Learned estimates of DFT results for known or invented materials (not first-principles results).

La₃Ga₅SiO₁₄ (langasite) in P3 (T/K = 300) was studied in ML-DFT-r2SCAN, where its median free path (heat carriers) equals 2.1 nm.
YPS₄ (yttrium thiophosphate) in P-1 (T/K = 300) was studied in ML-r2SCAN+rVV10, where its median free path (heat carriers) equals 33 nm.
Within ML-r2SCAN+U, orthorhombic perovskite dysprosium cobaltite (T/K = 300) is found to have a median free path (heat carriers) of 78 nm.
Within ML-r2SCAN+U, GaMn₂O₆Ta in R3 (T/K = 300) is found to have a median free path (heat carriers) of 42 nm.
Within ML-DFT-r2SCAN, HfMgSe₃ in R-3 (T/K = 300) is found to have a median free path (heat carriers) of 41 nm.
Within ML-r2SCAN+rVV10, HgGa2S4 in I-4 (at 300 K) is found to have a median free path (heat carriers) of 77 nm.
Within ML-DFT-r2SCAN, O₅Sc₂Zr in Cmcm (T/K = 300) is found to have a median free path (heat carriers) of 57 nm.
Mg2Nb2V4W4O29 in C2/m (at 300 K) was studied in ML-DFT-r2SCAN, where its median free path (heat carriers) equals 15 nm.